Estimated by a model fitted to DFT

[ML-r2SCAN+rVV10] trigonal Ni2In3(10-10) on top of orthorhombic GeS(100) (remark: this method failed a lab check: work of separation): separation work = 1.14 J/m^2
[ML-r2SCAN+rVV10] tetragonal Ti5Se4(100) on top of rhombohedral IrF3(01-12) (remark: this method failed a lab check: work of separation): separation work = 1.55 J/m^2
[ML-r2SCAN+rVV10] Cr(110) bonded to Ni2Si(101) (remark: this method has passed no lab check, and failed one on pairs that react): ideal work of separation (W_sep) = 4.33 J/m^2
[ML-r2SCAN+rVV10] Fm-3m Ag(110) on P63/mmc Hf(10-11): separation work = 3.04 J/m^2
[ML-r2SCAN+rVV10] rhombohedral Bi2Te2Se(0001) on top of β-Zr2N2S(0001): separation work = 0.33 J/m^2
[ML-r2SCAN+rVV10] hexagonal Pm(0001) on top of monoclinic Ba2TiO4(001) (remark: this method failed a lab check: work of separation): separation work = 1.12 J/m^2
[ML-r2SCAN+rVV10] cubic ZnSe(111)A on top of rhombohedral TlBiTe2(0001): separation work = 0.29 J/m^2
[ML-r2SCAN+rVV10] NaCl-type TbN(100) on top of tetragonal Na2HgO2(110): separation work = 1.18 J/m^2
[ML-r2SCAN+rVV10] P63/m Ba4Ta2O9(0001) on Immm Na2PtO2(011): separation work = 0.87 J/m^2
[ML-r2SCAN+rVV10] orthorhombic Pd7Se4(010) on top of TiSi2(010) [Cmcm]: separation work = 3.35 J/m^2
[ML-r2SCAN+rVV10] cubic LuRh2(100) on top of Mn5Si3-type Ti5Si3(0001): separation work = 4.68 J/m^2
[ML-r2SCAN+rVV10] Pm-3m HoRh(100) on I41/a ZrGeO4(001) (remark: this method failed a lab check: work of separation): separation work = 3.14 J/m^2
[ML-r2SCAN+rVV10] Fd-3m YRh2(111) on P4/mmm MnIr(110): separation work = 3.6 J/m^2
[ML-r2SCAN+rVV10] Pm-3n Nb3Pt(110) on Fd-3m LaNi2(110): separation work = 4.06 J/m^2
[ML-r2SCAN+rVV10] orthorhombic Y3Ge4(001) on top of cubic PrH2(110): separation work = 1.66 J/m^2
[ML-r2SCAN+rVV10] Ir(111) bonded to YB2(10−11) (remark: this method has passed no lab check, and failed one on pairs that react): ideal work of separation (W_sep) = 4.17 J/m^2
[ML-r2SCAN+rVV10] Zr(0001) bonded to YVO4(110) (remark: this method failed a lab check: a work of adhesion's change between two substrates): ideal work of separation (W_sep) = 2.28 J/m^2
[ML-r2SCAN+rVV10] Co(0001) bonded to TaN-terminated ε-TaN-structured TaN(11−21) (remark: this method has passed no lab check, and failed one on pairs that react): ideal work of separation (W_sep) = 3.49 J/m^2
[ML-r2SCAN+rVV10] Fe2P-type Pd2Si(10-10) on top of orthorhombic V3B4(112): separation work = 3.17 J/m^2
[ML-r2SCAN+rVV10] orthorhombic NiSi(001) on top of face-centered cubic Al(111): separation work = 2.29 J/m^2
[ML-r2SCAN+rVV10] tetragonal TaO2(101) on top of tetragonal Ba3SiO5(110) (remark: this method failed a lab check: work of separation): separation work = 2.44 J/m^2
[ML-r2SCAN+rVV10] orthorhombic Cu2SnTe3(010) on top of cubic Nb3Sn(110): separation work = 2.84 J/m^2
[ML-r2SCAN+rVV10] Bi(0001) bonded to GaN(11−20) (remark: this method failed its lab check): ideal work of separation (W_sep) = 0.57 J/m^2
[ML-r2SCAN+rVV10] tetragonal V8N(100) on top of orthorhombic BiInO3(100) (remark: this method failed a lab check: work of separation): separation work = 4.1 J/m^2
[ML-r2SCAN+rVV10] Cmcm TaB(010) on P42/mnm SnO2(110) (remark: this method failed a lab check: work of separation): separation work = 3.71 J/m^2
[ML-r2SCAN+rVV10] hexagonal close-packed Lu(0001) on top of trigonal SrMg2N2(0001) (remark: this method failed a lab check: work of separation): separation work = 1.89 J/m^2
[ML-r2SCAN+rVV10] hexagonal Hf(0001) on top of L12 VRh3(110): separation work = 5.27 J/m^2
[ML-r2SCAN+rVV10] hexagonal AlB2(0001) on top of α-CaF2(111) (remark: this method failed a lab check: work of separation): separation work = 0.4 J/m^2
[ML-r2SCAN+rVV10] cubic MgAu(110) on top of rhombohedral MgPSe3(0001) (remark: this method failed a lab check: work of separation): separation work = 0.46 J/m^2
[ML-r2SCAN+rVV10] Co(0001) bonded to quartz-structured GeO2(0001) (remark: this method failed a lab check: a work of adhesion's change between two substrates): ideal work of separation (W_sep) = 0.34 J/m^2
[ML-r2SCAN+rVV10] tetragonal Nb4N5(001) on top of tetragonal FeNi(001): separation work = 3.2 J/m^2
[ML-r2SCAN+rVV10] P63/mmc Cr2AlC(0001) on Pm-3m TiIr3(111): separation work = 6.44 J/m^2